melt-quenched amorphous PTeSe (atomic ratio P:Te:Se = 17:54:29) was studied in ML-r2SCAN+rVV10 (remark: a learned potential made the glass), where its dens. equals 4.93 g/cm³.
The (241) face of CsCdAuS2 [#67] (from the bulk band edges) was studied in ML-HSE06, where its ionization potential equals 5.11 eV.
Within ML-r2SCAN+U, K2MoO4 [C2] is found to have an E_form of -2.19 eV/atom.
CdZr4(PO4)6 [#11] was studied in ML-HSE06, where its estimated E_gap equals 6.12 eV.